## SnPt2Ti2Si (Pm, #6), As substitutional on Si
ML-r2SCAN with HSE06 band edges results
remark: further charges may be stable
transition level above valence band (+1/0): 1.32 eV

## Sn21InZn3La8Sb7 (C2/m, #12)
ML-DFT-r2SCAN results
shear modulus: 28.5 GPa

## Pt2V (Immm, #71), (011)-oriented surface
ML-DFT-r2SCAN results
work function: 5.02 eV

## Ga8Zn4Hf3GeN16 (Pmn21, #31)
ML-r2SCAN+rVV10 results
electron effective mass: 0.275 electron masses

## Pt4Cu4La16CaBa7O40 (P1, #1)
ML-DFT-r2SCAN results
electron effective mass: 13.6 electron masses

## MoCoNbS7 (C2/m, #12), (40-1)-oriented surface
ML-r2SCAN+D4 results
work function: 5.46 eV

## Pa-3 CuS2(100) on I-42d SiO2(001), fit 2
ML-r2SCAN+rVV10 with HSE06 band edges results
remark: this method failed a lab check
electron barrier: 3.69 eV

## NiBaSb (P4/mbm, #127), pair of Ni_Sb and Sb_Ni antisite defects, charge: 0
ML-DFT-r2SCAN results
energy to exchange two nearby atoms: 2.37 eV

## RhAuHf6 (Pm-3, #200)
ML-DFT-r2SCAN results
plasma frequency: 3.23 eV

## amorphous Cu90P10 oxide
ML-r2SCAN+rVV10 results
remark: a learned potential made the glass
formation energy: -1.31 eV/atom

## C15H14ClN (Cc)
ML-r2SCAN+rVV10 results
hole mass: 9.5 m_e

## Sb2TeS2 (Pnma, #62)
ML-r2SCAN+rVV10 results
formation energy: -0.17 eV per atom

## In5Rb5Se4S6 (I-4c2, #120)
an ML model of an optimally tuned hybrid with spin-orbit coupling results
predicted band gap: 3.45 eV

## HoSCl (Pmmn)
ML-r2SCAN and r2SCAN+rVV10 results
electronic permittivity: 4.19

## Ni6FeMn3 (C2/m, #12)
ML-DFT-r2SCAN results
bulk modulus: 170 GPa

## CdMgTe2 (Pna21, #33)
ML-DFT-HSE06 results
predicted band gap: 2.52 eV

## largely disordered BePb gate electrode on a-Al2O3
ML-DFT-r2SCAN results
remark: a learned potential made the glass; this method failed a lab check
effective work function: 3.76 eV

## Au8Ga6In4Zn9 (Pmm2, #25)
ML-DFT-PBEsol results
bulk modulus: 92 GPa

## MoAg2CrLi4O8 (Pma2, #28)
ML-r2SCAN+U results
predicted band gap: 1.35 eV

## a-Al2O3-ZnO (molar ratio 40.8:59.2)
ML-DFT-r2SCAN results
remark: a learned potential made the glass
static dielectric constant: 9.8

## Al2SbP (P-4m2, #115)
ML-r2SCAN+rVV10 results
hole mass: 0.39 m_e

## HfZn2/Si(100) Schottky contact, with As segregation
ML-DFT-r2SCAN results
interface energy: 0.51 J/m²

## BaHgBi (P3m1)
ML-DFT-r2SCAN results
bulk modulus: 32.2 GPa

## InZn3Ir2Ca2 (Cm, #8)
ML-DFT-r2SCAN results
predicted band gap: 0.00 eV

## GaCaSi (P-6m2, #187), neutral missing Ca atom, Ca-rich conditions
ML-DFT-r2SCAN results
formation energy: 2.33 eV

## Ga7Cu17Sc6 (Fm-3m, #225)
ML-DFT-r2SCAN results
shear modulus: 57 GPa

## AuCdCuGeTe4 (I-4, #82)
ML-HSE06+D3 results
predicted band gap: 0.38 eV

## junction between In0.125Al0.5625Ga0.3125As and InxAl1−xAs (x = 0.875), strained to InP (110)
ML-HSE06 + spin-orbit coupling results
remark: this method failed a lab check
hole barrier from the first layer into the second: -0.26 eV

## ZrTeO4 (P2/m)
ML-r2SCAN+rVV10 results
remark: without LO-TO splitting
highest zone-center phonon: 755 cm⁻¹

## junction between β-Al0.75In0.5Ga0.75O3 and β-(AlxGa1−x)2O3 (x = 0.125), strained to β-Al1.25In0.5Ga0.25O3 (−201)
an ML model of a dielectric-dependent hybrid + spin-orbit coupling results
remark: this method failed a lab check
hole barrier from the first layer into the second: 0.26 eV

## BiAgP2Se6 (P312, #149), (0001)-oriented surface
ML-DFT-r2SCAN results
surface energy: 0.05 J/m²

## ZrPb2O6 (Pnn2, #34)
ML-DFT-r2SCAN results
shear modulus: 56 GPa